Rough figures, taken from calculations and perturbed at random.

The approximate r²SCAN result for the ΔE_seg (bulk Si → interface) of Se replacing Ge or Si at the interface between Si₀.₅Ge₀.₅ and the Si(110) substrate (sheet concentration of 0.6×10¹⁴ atoms/cm²) (remark: the alloy is an ordered stand-in) is 0.01 eV.
For the ΔE_seg (bulk Si → interface) for Br_i at the Si₀.₇₅Ge₀.₂₅/Si(001) heterointerface (sheet concentration of 1.69×10¹⁴ atoms/cm²) (remark: the alloy is an ordered stand-in), the approximate HSE value is -0.16 eV.
For tin replacing germanium or silicon at the interface between the Ge layer and the Si₀.₂₅Ge₀.₇₅(001) substrate (sheet concentration of 1.59×10¹⁴ atoms/cm²) (remark: the alloy is an ordered stand-in), the interfacial segregation energy relative to bulk Si₀.₂₅Ge₀.₇₅ at the approximate HSE level of theory is 0.06 eV.
This section concerns Sb substituting for As at the AlAs/GaAs(001) heterointerface (sheet concentration of 0.78×10¹⁴ atoms/cm²), whose interfacial segregation energy relative to bulk AlAs in approximate r²SCAN is -0.30 eV.
Approximate r²SCAN | Br in an interfacial interstitial site of the Ge-on-Si₀.₂₅Ge₀.₇₅(001) heterostructure (sheet concentration of 0.79×10¹⁴ atoms/cm²) (remark: the alloy is an ordered stand-in) | interfacial segregation energy relative to bulk Si₀.₂₅Ge₀.₇₅ | 0.06 eV
Approximate HSE puts the interfacial segregation energy relative to bulk Al₀.₅Ga₀.₅As for the fluorine interstitial at the interface between Al₀.₅Ga₀.₅As and the GaAs(001) substrate (sheet concentration of 1.56×10¹⁴ atoms/cm²) at -0.05 eV.
Approximate r²SCAN predicts the ΔE_seg (bulk Si → interface) for H as an interstitial at the interface of Si0.5Ge0.5 on Si(001) (1.69×10¹⁴ per cm²) (remark: the alloy is an ordered stand-in) to be about -0.03 eV.
For a system consisting of Sn in place of Al or Ga at the interface of AlAs on GaAs(001) (0.78×10¹⁴ per cm²), the approximate r²SCAN interfacial segregation energy relative to bulk GaAs is -0.03 eV.
